Rough figures, taken from calculations and perturbed at random

alpha-quartz SiO2 (P3221), Sn on Si's site next to interstitial Na by approximate HSE06 -> charge-conserving binding energy for Sn_Si(0) + Na_i(+1) → Sn_Si–Na_i(+1) 0.32 eV
beta-Si3N4, Mg-on-Si substitution and the C-on-N substitution on neighbouring sites by approximate HSE06 (remark: C_N–Mg_Si can rearrange into a lower defect) -> energy gain upon C_N(+1) + Mg_Si(0) + h⁺ → C_N–Mg_Si(+2) 1.28 eV
hafnon, HfSiO4, Y_Hf-Y_Hf complex by approximate HSE06 -> energy gain upon Y_Hf(-1) + Y_Hf(0) → Y_Hf–Y_Hf(-1) -0.19 eV
zircon, ZrSiO4, F_O-V_O pair by approximate HSE06 -> binding energy in the neutral charge state 0.69 eV